Predictions of a model fitted to DFT for possibly hypothetical materials (not calculations).

crystal  space group  functional  shear modulus [GPa]
tetragonal LiPd<sub>8</sub>Si<sub>2</sub>  #139  ML-r2SCAN  51